A machine-learned model estimated all of the following values to approximate the stated functional; they are not calculations or measurements. Some random noise has been added.

The entry for the nearest-neighbour configuration of one Na atom in an interstitial position and a single Ba atom replacing Ca in CaF2 records the estimated HSE06 binding energy (energy released when two neutral defects form a neutral pair) as 1.32 eV.
Within the estimated HSE06 approximation, the defect-pair binding energy (all species neutral, positive for attraction) for the Ta_i defect and one vanadium atom in an interstitial position in adjacent positions in the wurtzite BeO lattice takes the value 0.1 eV.
When a single Zn atom replacing In in the first coordination shell of Mn occupying one In site in InP (remark: all defects neutral) is treated with estimated HSE06, the pairwise binding energy is 0.3 eV.
System: the S monovacancy immediately neighbouring an extra Ag atom between lattice sites in bulk 2H-WS2; functional: estimated HSE06; pair dissociation energy (energy needed to split the neutral pair into isolated neutral defects): 2.2 eV.
For the binding energy (energy released when two neutral defects form a neutral pair) of zinc-blende ZnTe containing an extra W atom between lattice sites and Bi on the Te sublattice as nearest neighbours, estimated HSE06 yields 2.2 eV.
With exchange and correlation described by estimated HSE06, the neutral-pair binding energy (positive when the pair is more stable than its separate neutral parts) for the nearest-neighbour configuration of an extra Zn atom on the monolayer and an extra Zn atom on the monolayer in monolayer MoS2 is about 1.50 eV.
Within estimated HSE06, the neutral complex binding energy for Si2N2O with Nb substituting for N sitting right next to the Ni-on-N substitution comes to about 0.1 eV.
The estimated HSE06 number for the neutral complex binding energy of F at a site normally held by O as a nearest neighbour of a single Ru interstitial in monoclinic ZrO2 is 0.0 eV.
